Surrogate-model predictions

ML-estimated r2SCAN+rVV10 predicts that P63/mmc InSe(0001) on R3c Ag3AsS3(11-20) has a work of separation of 0.3 J/m².
ML-estimated r2SCAN+rVV10 gives a K(100)/V3Si(100) junction a work of separation of 0.9 J/m².
ML-estimated r2SCAN+rVV10 predicts that a Pt2Si(112)/ThO2(111) junction (remark: this method failed a lab check: work of separation) has a work of separation of 1 J/m².
ML-estimated r2SCAN+rVV10 gives a Ta3B2(100)/YPtSb(110) junction (remark: this method failed a lab check: work of separation) a work of separation of 2.8 J/m².
ML-estimated r2SCAN+rVV10 predicts that a Na2S(111)/BaCu2S2(001) junction has a work of separation of 0.6 J/m².
ML-estimated r2SCAN+rVV10 gives a Zr3O(10-11)/RuAl(100) junction a work of separation of 5.5 J/m².
ML-estimated r2SCAN+rVV10 predicts that a CuAu(101)/SrVO3(110) (cubic perovskite type) stack (remark: this method has passed no lab check, and failed one on pairs that react) has a work of separation of 0.9 J/m².
ML-estimated r2SCAN+rVV10 gives an Ag(100)/PrCd(111) junction a work of separation of 1.9 J/m².
ML-estimated r2SCAN+rVV10 gives a RuO2(110)/LaSe(100) junction a work of separation of 3.4 J/m².
ML-estimated r2SCAN+rVV10 predicts that an YB6(111)/SrIn2O4(100) junction (remark: this method failed a lab check: work of separation) has a work of separation of 2 J/m².
ML-estimated r2SCAN+rVV10 gives a Ti2InN(0001)/Co2Al9(101) junction a work of separation of 4.1 J/m².
ML-estimated r2SCAN+rVV10 gives an Ag(001)/C(111) (diamond structure) stack (remark: this method failed its lab check) a work of separation of 0.9 J/m².
ML-estimated r2SCAN+rVV10 gives a VIr3(111)/Nb(111) junction a work of separation of 4.6 J/m².
ML-estimated r2SCAN+rVV10 gives I41/amd Sn(100) on P-4m2 InGaAs2(100) [zincblende (110)] (remark: this method failed a lab check: work of separation) a work of separation of 0.8 J/m².
ML-estimated r2SCAN+rVV10 gives an Au(001)/V-terminated V2AlC(0001) (211 MAX type) stack (remark: this method has passed no lab check, and failed one on pairs that react) a work of separation of 4.1 J/m².
ML-estimated r2SCAN+rVV10 predicts that a NdB6(111)/hexagonal Co(0001) junction has a work of separation of 3 J/m².
ML-estimated r2SCAN+rVV10 predicts that a WSi2(101)/OsAs2(010) junction (remark: this method failed a lab check: work of separation) has a work of separation of 2.4 J/m².
ML-estimated r2SCAN+rVV10 gives an YFeO3(110)/hexagonal GaN(10-10) junction a work of separation of 2.2 J/m².
ML-estimated r2SCAN+rVV10 gives a MgAu(110)/K2SnCl6(110) junction (remark: this method failed a lab check: work of separation) a work of separation of 0.9 J/m².
ML-estimated r2SCAN+rVV10 gives a MgAu(110)/LaPt2(110) junction a work of separation of 2.2 J/m².
ML-estimated r2SCAN+rVV10 gives a TbZn(111)/MgI2(0001) junction (remark: this method failed a lab check: work of separation) a work of separation of 0.7 J/m².
ML-estimated r2SCAN+rVV10 predicts that a Sc2C(0001)/TiC(100) junction has a work of separation of 3 J/m².
ML-estimated r2SCAN+rVV10 predicts that an Al(100)/ThTe(111) junction has a work of separation of 2 J/m².
ML-estimated r2SCAN+rVV10 gives a BaBiO3(111)/NaBr(100) junction a work of separation of 0.5 J/m².